compound & symmetry & case & method & formation enthalpy [eV] \\
\hline
Ba2ScFe4As5 & P3m1 & neutral As vacancy, As-rich & ML-r²SCAN & 3.1 \\
La$_{2}$Cu$_{2}$Ga$_{3}$ & Cmcm & neutral vacancy on the La sublattice (V$_{\mathrm{La}}$), La-rich & ML-r²SCAN & 3.3 \\
Na$_{2}$BeH$_{4}$ & Pnma & neutral vacancy on the H sublattice (V$_{\mathrm{H}}$), H-rich & ML-r²SCAN & 1.8 \\
Ba$_{4}$Ir$_{3}$Se$_{10}$ & P2$_{1}$/c & neutral vacancy on the Ba sublattice (V$_{\mathrm{Ba}}$), Ba-rich & ML-r²SCAN & 5.9 \\
Y5ThAs6 & C2/m & neutral As vacancy, As-rich & ML-r²SCAN & 4.1 \\
ZrAl$_{2}$ & P6$_{3}$/mmc & neutral vacancy on the Al sublattice (V$_{\mathrm{Al}}$), Al-rich & ML-r²SCAN & 2.3 \\
SrAg$_{6}$Au$_{6}$ & Immm & neutral vacancy on the Au sublattice (V$_{\mathrm{Au}}$), Au-rich & ML-r²SCAN & 0.8 \\
HfNbAu & Cmcm & neutral vacancy on the Au sublattice (V$_{\mathrm{Au}}$), Au-rich & ML-GGA-PBEsol & 2.3 \\
Hf$_{9}$Mo$_{4}$Si & P6$_{3}$/mmc & neutral vacancy on the Si sublattice (V$_{\mathrm{Si}}$), Si-rich & ML-GGA-PBEsol & 3.5 \\
Sr$_{3}$TaO$_{5}$ & Immm & neutral vacancy on the O sublattice (V$_{\mathrm{O}}$), O-rich & ML-r²SCAN & 6.2 \\
KBa$_{3}$Ir$_{6}$O$_{19}$ & R3 & neutral vacancy on the O sublattice (V$_{\mathrm{O}}$), O-rich & ML-r²SCAN & 0.3 \\
VMo$_{2}$ & Fddd & neutral vacancy on the Mo sublattice (v$_{\mathrm{Mo}}$), Mo-rich & ML-r²SCAN & 3.7 \\
Bi3NF6 & C2/m & neutral N vacancy, N-rich & ML-r²SCAN & 1.7 \\
Rb$_{4}$KLiFe$_{2}$F$_{12}$ & R$\bar{3}$m & neutral vacancy on the K sublattice (V$_{\mathrm{K}}$), K-rich & ML-r²SCAN+U & 6.2 \\
CuV2S4 & F-43m & neutral V vacancy, V-rich & ML-r²SCAN & 4.4 \\
Ta5Si3As & P63/mcm & neutral Ta vacancy, Ta-rich & ML-r²SCAN & 0.8 \\
Ca$_{3}$ZnSe$_{4}$ & P$\bar{4}$3m & neutral vacancy on the Se sublattice (V$_{\mathrm{Se}}$), Se-rich & ML-r²SCAN & 4.1 \\
Ra$_{3}$CaTi$_{4}$O$_{12}$ & I4mm & neutral vacancy on the O sublattice (V$_{\mathrm{O}}$), O-rich & ML-r²SCAN & 5.3 \\
LaRuAs & P$\bar{6}$2m & neutral vacancy on the As sublattice (V$_{\mathrm{As}}$), As-rich & ML-r²SCAN & 3.3 \\
Sc5HfN4 & P6/mmm & neutral N vacancy, N-rich & ML-r²SCAN & 4.7 \\
ScGe & Pm-3m & neutral Sc vacancy, Sc-rich & ML-r²SCAN & 1.4 \\
ZnZr$_{4}$Se$_{3}$ & P6$_{3}$/mmc & neutral vacancy on the Zn sublattice (V$_{\mathrm{Zn}}$), Zn-rich & ML-r²SCAN & 1.8 \\
Pd$_{5}$Au$_{7}$ & Imm2 & neutral vacancy on the Pd sublattice (V$_{\mathrm{Pd}}$), Pd-rich & ML-r²SCAN & 0.7 \\
YNiGe & F$\bar{4}$3m & neutral vacancy on the Ni sublattice (V$_{\mathrm{Ni}}$), Ni-rich & ML-r²SCAN & 0.3 \\
Ba$_{8}$Sr$_{4}$Y$_{3}$Al$_{6}$ & P$\bar{3}$ & neutral vacancy on the Y sublattice (V$_{\mathrm{Y}}$), Y-rich & ML-r²SCAN & 1.1 \\
Ba$_{2}$MnAlN$_{3}$ & Cmce & neutral vacancy on the N sublattice (V$_{\mathrm{N}}$), N-rich & ML-r²SCAN & 2.6 \\
Ca$_{3}$Ti$_{2}$VN$_{6}$ & P$\bar{1}$ & neutral vacancy on the N sublattice (v$_{\mathrm{N}}$), N-rich & ML-r²SCAN & 2.8 \\
Ac3InSe6 & P-4m2 & neutral Se vacancy, Se-rich & ML-r²SCAN+rVV10 & 2.4 \\
YRh$_{12}$B$_{6}$ & R$\bar{3}$m & neutral vacancy on the Y sublattice (V$_{\mathrm{Y}}$), Y-rich & ML-r²SCAN & 5.0 \\
Fe$_{2}$NiPt & P4/mmm & neutral vacancy on the Ni sublattice (V$_{\mathrm{Ni}}$), Ni-rich & ML-r²SCAN & 1.7 \\
Cs$_{2}$SnTeS$_{4}$ & I4/mcm & neutral vacancy on the S sublattice (V$_{\mathrm{S}}$), S-rich & ML-r²SCAN & 1.1 \\
BiTa3O9 & P21/m & neutral O vacancy, O-rich & ML-r²SCAN & 4.7 \\